Estimates for ideal, clean interfaces

When Fm-3m Ir(111) on a Pnma Sr2Ge(010) substrate is calculated with ML-r²SCAN+rVV10 (remark: this method failed a lab check: work of separation), the work of separation is 3.1 J/m².
We ran ML-r²SCAN+rVV10 on P63/mcm Hf5Al3N(0001) on P63/mmc AlTi4N3(0001) and found that its work of separation is 4.5 J/m².
When Ibam Ti6Ge5(010) on a Fm-3m CaF2(110) substrate is calculated with ML-r²SCAN+rVV10 (remark: this method failed a lab check: work of separation), the work of separation is 1.2 J/m².
We ran ML-r²SCAN+rVV10 on Pm-3m NbIr3(100) on a Pm-3m MgAu(100) substrate and found that its work of separation is 3.7 J/m².
We ran ML-r²SCAN+rVV10 on P4/mbm Mo3B2(201) on Pnma LaYO3(100) (remark: this method failed a lab check: work of separation) and found that its work of separation is 2.1 J/m².
When P4/mmm MnPd(001) on an I4/mmm Ba2PbO4(001) substrate is calculated with ML-r²SCAN+rVV10 (remark: this method failed a lab check: work of separation), the work of separation is 2 J/m².
When P4/mmm BaNb4O6(001) on an I4/mcm CuAl2(110) substrate is calculated with ML-r²SCAN+rVV10, the work of separation is 1.3 J/m².
When P213 PtAl(111) on Fm-3m Cu(100) is calculated with ML-r²SCAN+rVV10, the work of separation is 3.2 J/m².
We ran ML-r²SCAN+rVV10 on Fd-3m LuRh2(100) on P63mc AlN(11-20) (remark: this method failed a lab check: work of separation) and found that its work of separation is 2.8 J/m².
We ran ML-r²SCAN+rVV10 on Fm-3m PtIn2(110) on Pm-3m LuMg(110) and found that its work of separation is 2.5 J/m².
When Fm-3m Cs2PbCl6(110) on Ama2 Sr2GeSe4(100) is calculated with ML-r²SCAN+rVV10, the work of separation is 0.5 J/m².
When Pnma Sr3SiO(100) on a R-3 BaSnF6(01-12) substrate is calculated with ML-r²SCAN+rVV10, the work of separation is 1.7 J/m².
We ran ML-r²SCAN+rVV10 on P63/mmc Pr(0001) on a P-3m1 CaMg2Bi2(0001) substrate (remark: this method failed a lab check: work of separation) and found that its work of separation is 1.5 J/m².
When P63/mmc Ti2AlC(0001) on a P21/m ZrSe3(001) substrate is calculated with ML-r²SCAN+rVV10 (remark: this method failed a lab check: work of separation), the work of separation is 3.1 J/m².
When Fddd TiSi2(010) on a Pm-3m BaNbO3(100) substrate is calculated with ML-r²SCAN+rVV10, the work of separation is 1.9 J/m².
When P4/mmm TaRu(110) on a F-43m YPtSb(100) substrate is calculated with ML-r²SCAN+rVV10 (remark: this method failed a lab check: work of separation), the work of separation is 2.6 J/m².
When I4/mmm In(001) on an I-4 BPO4(100) substrate is calculated with ML-r²SCAN+rVV10 (remark: this method failed a lab check: work of separation), the work of separation is 0.3 J/m².
We ran ML-r²SCAN+rVV10 on P6422 TaSi2(10-10) on a Fm-3m NaCl(100) substrate (remark: this method failed a lab check: work of separation) and found that its work of separation is 0.7 J/m².
When Pnma Pt2Ge3(001) on a Fm-3m ThO2(111) substrate is calculated with ML-r²SCAN+rVV10 (remark: this method failed a lab check: work of separation), the work of separation is 1 J/m².
When Fm-3m Ag(110) on Fm-3m Ir(110) is calculated with ML-r²SCAN+rVV10, the work of separation is 3.2 J/m².
When Cmcm NiB(111) on a Fm-3m Pt(111) substrate is calculated with ML-r²SCAN+rVV10, the work of separation is 4.1 J/m².
We ran ML-r²SCAN+rVV10 on F-43m TiPtGe(100) on a Fm-3m RbI(100) substrate and found that its work of separation is 0.6 J/m².
When Pnma SrRuO3(100) on a Fm-3m Ir2P(110) substrate is calculated with ML-r²SCAN+rVV10, the work of separation is 2.1 J/m².
We ran ML-r²SCAN+rVV10 on I4/mmm La2O2Te(101) on a P-3m1 BaMg2As2(0001) substrate and found that its work of separation is 0.9 J/m².
When Pbcn W2C(010) on a P3221 SiO2(10-10) substrate is calculated with ML-r²SCAN+rVV10 (remark: this method failed a lab check: work of separation), the work of separation is 3.7 J/m².
We ran ML-r²SCAN+rVV10 on I4/mmm In(001) on a Pnma YF3(010) substrate (remark: this method failed a lab check: work of separation) and found that its work of separation is 0.3 J/m².
We ran ML-r²SCAN+rVV10 on F-43m AlSb(110) on an I4/mmm Tb2O2Te(103) substrate and found that its work of separation is 0.8 J/m².
We ran ML-r²SCAN+rVV10 on Fm-3m SrO(100) on Fm-3m CdF2(110) and found that its work of separation is 1.5 J/m².
We ran ML-r²SCAN+rVV10 on F-43m ZnTe(110) on a Pbcn Rh2S3(010) substrate and found that its work of separation is 1 J/m².
We ran ML-r²SCAN+rVV10 on P6/mmm LaGa2(10-12) on a Fm-3m SnF3(100) substrate (remark: this method failed a lab check: work of separation) and found that its work of separation is 3 J/m².
We ran ML-r²SCAN+rVV10 on P63/mmc Zr(10-10) on a Pmc21 AlGaN2(010) [wurtzite (10-10)] substrate (remark: this method failed a lab check: work of separation) and found that its work of separation is 3.9 J/m².
When P63/mmc Cd(0001) on a P63/mmc MgMoN2(0001) substrate is calculated with ML-r²SCAN+rVV10 (remark: this method failed a lab check: work of separation), the work of separation is 1.4 J/m².